Machine-learning estimates, not calculations

| crystal | space group | case | method | remark | result |
|---|---|---|---|---|---|
| BN | F-43m | Mn on B's site next to O on N's site | estimated HSE06 | shallow levels aren't counted | thermodynamic 0/-1 level above the valence band 5.19 eV |
| HfZrO4 | Pc | nearest-neighbor pair of Mg in place of one Hf atom and Fe at a Hf site, an ordered alloy | ML-HSE06 | shallow levels aren't counted | -2/-3 level relative to the VBM 1.63 eV |
| α-Al2O3 | - | Li substituting for Al with the Mg-on-Al substitution as its nearest neighbour | estimated HSE06 | shallow levels aren't counted | -1/-2 thermodynamic level (from VBM) 1.71 eV |
| monoclinic ZrO2 | - | Ga_Zr-Mn_i pair | ML-estimated HSE06 | shallow levels aren't counted | 0/-1 ionization level above the VBM 3.9 eV |
| 4H-SiC | - | B_Si-Sn_C complex | estimated HSE06 | shallow levels aren't counted | (+1/0) level measured from the valence band maximum 0.95 eV |
| α-quartz SiO2 | - | O at a Si site beside a Ba atom occupying a Si site | ML-estimated HSE06 | shallow levels aren't counted | transition level above valence band (-1/-2) 3.82 eV |
| β-Ga2O3 | - | B at a Ga site next to In in place of one Ga atom | ML-estimated HSE06 | shallow levels aren't counted | transition level for +1/0 relative to the VBM 0.59 eV |
| monoclinic HfO2 | - | Cu substituting for Hf immediately neighbouring a vacancy on the O sublattice | ML-estimated HSE06 | shallow levels aren't counted | +2/+1 charge-state transition energy above the VBM 0.45 eV |
| bixbyite In2O3 | Ia-3 | complex of the As-on-O substitution and a single Si atom replacing In at nearest-neighbour separation | ML-estimated HSE06 | shallow levels aren't counted | thermodynamic +6/+4 level above the valence band 0.88 eV |
| diamond cubic Si | Fd-3m | As replacing a Si atom next to a Li_i interstitial | ML-predicted HSE06 | shallow levels aren't counted | +2/0 thermodynamic level (from VBM) 0.89 eV |
| zinc-blende GaP | - | niobium in place of one gallium atom next to a selenium atom occupying a phosphorus site | estimated HSE06 | shallow levels aren't counted | transition level above valence band (+2/+1) 0.5 eV |
| hafnon, HfSiO4 | - | interstitial F in the first coordination shell of the Lu_Si substitutional defect | estimated HSE06 | shallow levels aren't counted | ε(+1/0) referenced to the valence band edge 0.55 eV |
| 2H-WSe2 | - | C on Se's site next to Hf on W's site | surrogate HSE06 | shallow levels aren't counted | thermodynamic -1/-2 level above the valence band 0.76 eV |
| rutile SnO2 | P42/mnm | Ca on the Sn site paired with In in place of one Sn atom | ML-estimated HSE06 | shallow levels aren't counted | thermodynamic +1/0 level above the valence band 0.37 eV |
| bulk 2H-MoS2 | - | nearest-neighbour pair of O occupying one S site and Ga occupying one Mo site | ML-HSE06 | shallow levels aren't counted | position of the 0/-1 level above the VBM 0.18 eV |
| rutile TiO2 | - | Si substituting for O as a nearest neighbour of O on the Ti sublattice | ML-HSE06 | shallow levels aren't counted | energy of the -1/-3 transition above the valence band top 3.03 eV |
| α-SnO | - | F on O's site next to W on Sn's site | ML-predicted HSE06 | shallow levels aren't counted | thermodynamic +3/+2 level above the valence band 0.2 eV |
| bixbyite Y2O3 | - | Ge occupying one Y site and the Se_O substitutional defect on neighbouring sites | ML-estimated HSE06 | shallow levels aren't counted | ε(-1/-2) above the valence band maximum 5.09 eV |
| 2H-WS2 | - | C occupying one S site and a single Mg atom replacing W side by side | ML-estimated HSE06 | shallow levels aren't counted | ε(0/-1) above the valence band maximum 0.64 eV |
| zinc-blende InP | F-43m | Cl-on-P substitution and S occupying one P site side by side | ML-HSE06 | shallow levels aren't counted | transition level above valence band (+3/+1) 0.79 eV |
| wurtzite GaN | - | single Fe interstitial next to C at a site normally held by N | ML-estimated HSE06 | shallow levels aren't counted | transition level above valence band (+2/+1) 0.66 eV |
| zinc-blende CdTe | - | Nb_Cd-V_Te pair | ML-predicted HSE06 | shallow levels aren't counted | E(+1/0) − E_VBM 1.21 eV |
| beta-Si3N4 | - | C replacing a N atom next to S on the N site | ML-estimated HSE06 | shallow levels aren't counted | transition level above valence band (0/-2) 5.04 eV |
| zinc-blende GaAs | - | single Sn atom replacing Ga as a nearest neighbour of the Li_i defect | ML-predicted HSE06 | shallow levels aren't counted | thermodynamic +2/0 level above the valence band 1.21 eV |
| fluorite CeO2 | - | one C atom in place of a host Ce atom in the first coordination shell of an extra Fe atom between lattice sites | ML-estimated HSE06 | shallow levels aren't counted | ε(-2/-3) referenced to the valence band edge 3.43 eV |
| cubic diamond (C) | - | Al on C's site next to interstitial Cu | surrogate HSE06 | shallow levels aren't counted | transition level above valence band (-1/-2) 5.09 eV |
| Si2N2O | Cmc21 | nearest-neighbor pair of S in place of one O atom and La on the Si site | surrogate HSE06 | shallow levels aren't counted | transition level for 0/-1 relative to the VBM 2.45 eV |
| rock-salt MgO | - | Ga_Mg-Sb_Mg pair | ML-estimated HSE06 | shallow levels aren't counted | transition level above valence band (+3/+2) 2.56 eV |
| zinc-blende ZnSe | - | Hf on Zn's site next to Si on Zn's site | surrogate HSE06 | shallow levels aren't counted | location of ε(+4/+2) above the valence band edge 1.17 eV |
| wurtzite ZnO | - | Cl at an interstitial site paired with a vacancy on the O sublattice at nearest-neighbour distance | ML-HSE06 | shallow levels aren't counted | transition level above valence band (+3/+1) 0.9 eV |